A fitted model's guesses for known or invented materials (not calculations)

With ML-r²SCAN, we obtain for GdSi2 on α-Ga2O3(0001) a specific interfacial energy of -3.58 J m⁻².
Calculations on Yb3Ge5 on In2AsP(001) with ML-r²SCAN yield a specific interfacial energy of 0.18 J m⁻².
With ML-r²SCAN, we obtain for TiB<sub>2</sub> in contact with Cd<sub>2</sub>SeTe(001) a specific interfacial energy of 1.95 J m⁻².
With ML-r²SCAN, we obtain for Pt<sub>2</sub>Ga<sub>3</sub> in contact with AlSb(110) a specific interfacial energy of 0.37 J m⁻².
Calculations on TiPt8 on c-BN(001) with ML-r²SCAN yield a specific interfacial energy of 3.74 J m⁻².
Calculations on NbPt<sub>2</sub> in contact with GaN(000-1) with ML-r²SCAN yield a specific interfacial energy of 1.87 J m⁻².
Calculations on ScAg on GaAs(001) with ML-r²SCAN yield a specific interfacial energy of -0.94 J m⁻².
With ML-r²SCAN, we obtain for ZrAs on Si(111) a specific interfacial energy of 0.80 J m⁻².
Calculations on Pd<sub>3</sub>Sn in contact with GaSb(110) with ML-r²SCAN yield a specific interfacial energy of 0.23 J m⁻².
With ML-r²SCAN, we obtain for AuPb<sub>2</sub> in contact with AlN(000-1) a specific interfacial energy of 1.95 J m⁻².
Calculations on Y<sub>5</sub>Ge<sub>3</sub> in contact with diamond(111) with ML-r²SCAN yield a specific interfacial energy of 2.99 J m⁻².
With ML-r²SCAN, we obtain for Na on c-BN(110) a specific interfacial energy of 3.06 J m⁻².